# Output of a DFT surrogate for possibly hypothetical materials

Q: What does ML-r²SCAN+rVV10 give for triclinic HfPtW6Br10Cl10 [P-1, #2]?
A: The bulk modulus is 13.8 GPa.

Task: estimate the ML-DFT-r2SCAN result for Nb3Ga [Cmcm].
Answer: formation enthalpy -0.22 eV per atom

Task: estimate the ML-r²SCAN with HSE06 band edges result for Er on Ga's site in InGa3O6 [Cm] (in the growth that favours it most) (remark: further charges may be stable).
Answer: formation energy (EF = Eg/2) 0.87 eV

Task: estimate the ML-DFT-HSE06 result for rhombohedral Ti4GeSe8 [R3m, #160].
Answer: predicted energy band gap 0.10 eV